ML-DFT (r2SCAN) predicts that Ce2Mg2Al9Pd9 (space group P6/mmm) has an intraband plasma frequency of 3.7 eV. ML-DFT (r2SCAN) predicts that monoclinic Li₆In₅Sn (space group C2/m, no. 12) has a r2SCAN plasma frequency of 5.8 eV.